Estimates for ideal, clean interfaces

compound  functional  remark  interfacial work of separation [J/m²]
cubic Fe3O4(100) on a bcc V(100) substrate  surrogate r²SCAN+rVV10  -  4.44
orthorhombic Hf3AlN(001) on a B2 ErMg(100) substrate  surrogate r²SCAN+rVV10  -  2.55
orthorhombic YAlO3(001) on a perovskite YCrO3(100) substrate  surrogate r²SCAN+rVV10  -  3.68
Pm-3m LaZn(111) on Pbcn W2C(010)  surrogate r²SCAN+rVV10  -  3.56
fcc Th(111) on a hexagonal Tm(0001) substrate  surrogate r²SCAN+rVV10  -  2.48
Sr(001) on ZnGa2O4(001) (spinel structure)  surrogate r²SCAN+rVV10  this method failed a lab check: a work of adhesion's change between two substrates  1.69
Ir(111)/B-terminated MoB2(0001)  surrogate r²SCAN+rVV10  this method has passed no lab check, and failed one on pairs that react  4.09
tetragonal NbP(101) on a cubic NdB6(111) substrate  surrogate r²SCAN+rVV10  -  1.97
Ag(001)/LaPO4(010)  surrogate r²SCAN+rVV10  this method failed a lab check: a work of adhesion's change between two substrates  0.51
Pm-3m Ni3Ge(100) on Fm-3m NaF(100)  surrogate r²SCAN+rVV10  this method failed a lab check: work of separation  0.52
cubic ScNiBi(110) on an α-Li3N(10-10) substrate  surrogate r²SCAN+rVV10  -  1.32
hexagonal MoC(10-10) on a L12 CuAu3(111) substrate  surrogate r²SCAN+rVV10  -  2.66
Fm-3m NaBr(100) on Pa-3 RuSe2(100)  surrogate r²SCAN+rVV10  -  0.55
trigonal TiTe2(0001) on a rhombohedral SrSn2As2(0001) substrate  surrogate r²SCAN+rVV10  -  0.36
cubic Nb3Al2C(100) on a cubic CaTe(100) substrate  surrogate r²SCAN+rVV10  this method failed a lab check: work of separation  1.12
P21/m ZrTe3(001) on I4/mcm Co2B(101)  surrogate r²SCAN+rVV10  -  1.57
tetragonal CoSn2(100) on a cubic Co2MnSi(110) substrate  surrogate r²SCAN+rVV10  -  2.23
tetragonal MgH2(101) on a cubic K2O(111) substrate  surrogate r²SCAN+rVV10  -  0.27
tetragonal Sr2Nb5O9(001) on a tetragonal Mo3B2(201) substrate  surrogate r²SCAN+rVV10  -  1.75
orthorhombic MoP2(010) on a cubic NaF(100) substrate  surrogate r²SCAN+rVV10  this method failed a lab check: work of separation  0.24
orthorhombic Cr3C2(100) on a tetragonal MnPd(001) substrate  surrogate r²SCAN+rVV10  -  4.55
monoclinic NbTe2(20-1) on a hexagonal Zr(0001) substrate  surrogate r²SCAN+rVV10  -  2.12
Pm-3m MgPd(100) on Pmmn CuTe(001)  surrogate r²SCAN+rVV10  -  1.35
trigonal MgAl2C2(10-11) on a hexagonal CdSe(10-10) substrate  surrogate r²SCAN+rVV10  -  0.67
rhombohedral Ni3C(10-14) on a cubic LaRh2(111) substrate  surrogate r²SCAN+rVV10  -  3.31
rhombohedral MoS2(0001) on a benitoite-type BaTiSi3O9(0001) substrate  surrogate r²SCAN+rVV10  -  0.35
scheelite-type HfGeO4(112) on a rhombohedral RbLuSe2(0001) substrate  surrogate r²SCAN+rVV10  -  0.55
P63/mmc Zr(10-11) on I4/mmm ZrH2(101)  surrogate r²SCAN+rVV10  -  2.88
CrB-type NiB(010) on a tetragonal AcOBr(001) substrate  surrogate r²SCAN+rVV10  this method failed a lab check: work of separation  0.38
413 MAX phase AlTi4N3(0001) on a rhombohedral NaLuS2(0001) substrate  surrogate r²SCAN+rVV10  this method failed a lab check: work of separation  0.74
rhombohedral LaCuO3(01-12) on a L12 VRh3(100) substrate  surrogate r²SCAN+rVV10  -  5.27
cubic ScPtSb(100) on a half-Heusler ZrCoBi(100) substrate  surrogate r²SCAN+rVV10  -  2.49